- Ir2W3O12 [Cmm2]: ML-r2SCAN shifted to the HSE06 gap direct absorption at 589 nm 7.8 per μm
- Gd3ONTe2 [Cm]: ML-r2SCAN shifted to the HSE06 gap direct absorption at 589 nm 1.0 per μm
- SnMnBaF6 [P3]: ML-r2SCAN+U shifted to the HSE06 gap direct absorption at 589 nm 0.0 per μm
- ReThCsN4 [P2_1/m]: ML-r2SCAN shifted to the HSE06 gap direct absorption at 589 nm 0.0 per μm